Estimates for ideal, clean interfaces

Within ML-estimated r²SCAN+rVV10, LaRh(111)/NaH(100) (remark: this method failed a lab check: work of separation) is found to have an interface separation energy of 0.6 J/m2.